ML estimates for known or invented materials (not simulated directly)

P-6m2 GaSe(0001) on P3121 GaPO4(0001); ML-r2SCAN+rVV10 (remark: this method failed a lab check); W_sep: 0.42 J m-2
TlInTe2 (110) [I4/mcm]/SrMg2N2 (10-11) [P-3m1]; ML-r2SCAN+rVV10 (remark: this method failed a lab check); W_sep: 0.45 J m-2
I4/mcm Mo5Si3(100) on F-43m InSb(100); ML-r2SCAN+rVV10 (remark: this method failed a lab check); W_sep: 2.50 J m-2
NbN (100) [Fm-3m]/Ti4O5 (001) [I4/m], fit 2; ML-r2SCAN+rVV10 (remark: this method failed a lab check); W_sep: 2.43 J m-2
P63/mmc Ti(10-11) on P21/c ZrO2(110); ML-r2SCAN+rVV10 (remark: this method failed a lab check); W_sep: 2.61 J m-2
TaMoN (001) [P4/nmm]/BAsO4 (100) [I-4], fit 2; ML-r2SCAN+rVV10 (remark: this method failed a lab check); W_sep: 1.64 J m-2
CaZrO3 (100) [Pnma]/YTaO4 (001) [P2/c]; ML-r2SCAN+rVV10 (remark: this method failed a lab check); W_sep: 2.07 J m-2
VTc (110) [Pm-3m]/Y3Al5O12 (110) [Ia-3d]; ML-r2SCAN+rVV10 (remark: this method failed a lab check); W_sep: 2.15 J m-2